an ML model of a dielectric-dependent hybrid with spin–orbit coupling predicts that β-Al1.5In0.5O3/β-Al1.5Ga0.5O3 on a (−201) β-Ga2O3 substrate (remark: this method failed a lab check) has a valence band offset Ev(first layer) − Ev(second layer) of 0.32 eV.
an ML model of a dielectric-dependent hybrid with spin–orbit coupling predicts that PbZr0.25Ge0.75O3/SrHfO3 on a (001) PrScO3 substrate (remark: this method failed a lab check) has a valence band offset Ev(first layer) − Ev(second layer) of 1.17 eV.
an ML model of a dielectric-dependent hybrid with spin–orbit coupling gives PbTiO3/PbZr0.25Ge0.75O3 on a (001) Ca0.5Pb0.5Zr0.5Ge0.5O3 substrate (remark: this method failed a lab check) a valence band offset Ev(first layer) − Ev(second layer) of 0.30 eV.
an ML model of a dielectric-dependent hybrid with spin–orbit coupling gives Ba0.5Sr0.5TiO3/KTa0.75Sb0.25O3 on KTaO3(001) (remark: this method failed a lab check) a valence band offset Ev(first layer) − Ev(second layer) of 0.64 eV.
an ML model of a dielectric-dependent hybrid with spin–orbit coupling gives BaTiO3/PbTiO3 on a (001) YIn0.75Lu0.25O3 substrate (remark: this method failed a lab check) a valence band offset Ev(first layer) − Ev(second layer) of -0.82 eV.
an ML model of a dielectric-dependent hybrid with spin–orbit coupling gives SrZr0.5Ti0.5O3/SrTiO3 on a (001) K0.5Ag0.5NbO3 substrate (remark: this method failed a lab check) a valence band offset Ev(first layer) − Ev(second layer) of -0.53 eV.
an ML model of a dielectric-dependent hybrid with spin–orbit coupling gives Ba0.5Ca0.5Hf0.25Sn0.75O3/KTa0.75Nb0.25O3 on a (001) Ba0.5Sr0.5TiO3 substrate (remark: this method failed a lab check) a valence band offset Ev(first layer) − Ev(second layer) of -0.44 eV.
an ML model of a dielectric-dependent hybrid with spin–orbit coupling predicts that β-Al1.5In0.25Ga0.25O3/β-AlGaO3 on a (001) β-Al0.75In0.25GaO3 substrate (remark: this method failed a lab check) has a valence band offset Ev(first layer) − Ev(second layer) of -0.18 eV.
an ML model of a dielectric-dependent hybrid with spin–orbit coupling predicts that K0.5Ag0.5TaO3/YLuO3 on a (001) SrTiO3 substrate (remark: this method failed a lab check) has a valence band offset Ev(first layer) − Ev(second layer) of -0.14 eV.
an ML model of a dielectric-dependent hybrid with spin–orbit coupling gives β-Al1.25Ga0.75O3/β-Al0.75Ga1.25O3 on a (−201) β-Ga2O3 substrate (remark: this method failed a lab check) a valence band offset Ev(first layer) − Ev(second layer) of -0.16 eV.
an ML model of a dielectric-dependent hybrid with spin–orbit coupling gives SrSnO3/Ca0.5Pb0.5SnO3 on a (001) PbSnO3 substrate (remark: this method failed a lab check) a valence band offset Ev(first layer) − Ev(second layer) of -1.30 eV.
an ML model of a dielectric-dependent hybrid with spin–orbit coupling gives KSbO3/La0.5Y0.5ScO3 on a (001) K0.5Ag0.5Ta0.25Nb0.75O3 substrate (remark: this method failed a lab check) a valence band offset Ev(first layer) − Ev(second layer) of -0.44 eV.
an ML model of a dielectric-dependent hybrid with spin–orbit coupling predicts that Ca0.5Pb0.5GeO3/AgTa0.25Nb0.75O3 on a (001) LaAl0.5Ga0.5O3 substrate (remark: this method failed a lab check) has a valence band offset Ev(first layer) − Ev(second layer) of 0.14 eV.
an ML model of a dielectric-dependent hybrid with spin–orbit coupling predicts that BaZr0.5Ti0.5O3/Ba0.5Pb0.5HfO3 on PrScO3(001) (remark: this method failed a lab check) has a valence band offset Ev(first layer) − Ev(second layer) of -0.60 eV.
an ML model of a dielectric-dependent hybrid with spin–orbit coupling predicts that KNb0.5Sb0.5O3/BaTiO3 on a (001) KTaO3 substrate (remark: this method failed a lab check) has a valence band offset Ev(first layer) − Ev(second layer) of -0.61 eV.
an ML model of a dielectric-dependent hybrid with spin–orbit coupling gives K0.5Ag0.5NbO3/Ba0.5Sr0.5TiO3 on a (001) SrTiO3 substrate (remark: this method failed a lab check) a valence band offset Ev(first layer) − Ev(second layer) of 0.19 eV.